Machine-learning estimates, not calculations

Formula; Symmetry; System; Functional; Migration enthalpy [eV]
ZnTe; F-43m; Si_Zn with a neighbouring V_Zn carrying total charge -2, zinc-blende; ML-r2SCAN; 1.62